formula & space group & functional & 589 nm birefringence \\
\hline
In2Sc2UTe6 & C2/m & ML-r²SCAN+rVV10 shifted to the HSE06 gap & 0.50 \\
C5H6BiBr4N & Cc & ML-r²SCAN+rVV10 shifted to the HSE06 gap & 0.120 \\
TePb$_{4}$S$_{3}$I$_{4}$ & P1 & ML-r²SCAN+rVV10 shifted to the HSE06 gap & 0.42 \\
Ca$_{3}$Mg$_{24}$Ni$_{4}$PbO$_{32}$ & P4$_{2}$/mnm & ML-r²SCAN+U shifted to the HSE06 gap & 0.034 \\
BaSn(PO4)2 & P21/c & ML-r²SCAN shifted to the HSE06 gap & 0.0236 \\
K$_{3}$SbO$_{4}$ & Pnma & ML-r²SCAN shifted to the HSE06 gap & 0.0116 \\
Rb$_{2}$UO$_{2}$F$_{4}$ & P4$_{1}$ & ML-r²SCAN shifted to the HSE06 gap & 0.088 \\
MgHfS$_{3}$ & R3c & ML-r²SCAN shifted to the HSE06 gap & 0.034 \\
YOsOSe & P2$_{1}$ & ML-r²SCAN shifted to the HSE06 gap & 0.97 \\
Si$_{24}$H$_{28}$N$_{4}$O$_{14}$ & P1 & ML-r²SCAN+rVV10 shifted to the HSE06 gap & 0.088 \\
RbPuO$_{4}$ & P2$_{1}$/c & ML-r²SCAN shifted to the HSE06 gap & 0.141 \\
RbTaCl$_{6}$ & C2/c & ML-r²SCAN+rVV10 shifted to the HSE06 gap & 0.0160 \\
Ag$_{2}$TeI$_{6}$ & R$\bar{3}$ & ML-r²SCAN shifted to the HSE06 gap with spin–orbit coupling & 0.31 \\
cadmium antimonide (CdSb) & Pbca & ML-r²SCAN shifted to the HSE06 gap with spin–orbit coupling & 0.69 \\
Na$_{8}$PuS$_{6}$ & R$\bar{3}$ & ML-r²SCAN shifted to the HSE06 gap & 0.071 \\
Tl$_{3}$TiOF$_{5}$ & P1 & ML-r²SCAN shifted to the HSE06 gap & 0.129 \\
CaDyO$_{3}$ & C2/m & ML-r²SCAN shifted to the HSE06 gap & 0.096 \\
BaLa$_{4}$Sc$_{2}$Cu$_{6}$O$_{16}$ & P4/m & ML-r²SCAN shifted to the HSE06 gap & 0.51 \\
CuFeO(OH)$_{2}$F & P2$_{1}$/m & ML-r²SCAN+U shifted to the HSE06 gap & 0.117 \\
Bi$_{15}$PdV$_{16}$O$_{64}$ & Imm2 & ML-r²SCAN shifted to the HSE06 gap & 0.113 \\
BaAtF & P4/nmm & ML-r²SCAN+rVV10 shifted to the HSE06 gap & 0.033 \\
Ba$_{3}$HfSi$_{2}$O$_{9}$ & P2$_{1}$/c & ML-r²SCAN shifted to the HSE06 gap & 0.0206 \\
KYP$_{2}$S$_{7}$ & Pbcm & ML-r²SCAN shifted to the HSE06 gap & 0.095 \\
Na$_{2}$BaGeO$_{4}$ & I$\bar{4}$2m & ML-r²SCAN shifted to the HSE06 gap with spin–orbit coupling & 0.0118 \\